Surrogate-model predictions for real and hypothetical materials (not first-principles results).

* AsCa4GeS23Sc7Si4 (space group P1, #1), point defect V_S⁰, sulfur chemical potential at its upper limit: ML-r2SCAN ΔEf 1.85 eV
* HfNi2Ga on ZnS(001): ML-r2SCAN with HSE06 band edges (remark: this method failed a lab check) ΦBn 1.05 eV
* PdF4(100) with a TaO2(100) overlayer: ML-r2SCAN+rVV10 (remark: this method failed a lab check) ideal work of separation 4.51 J/m²
* TaNi2GaSi (space group P4/nmm): ML-r2SCAN B0 201 GPa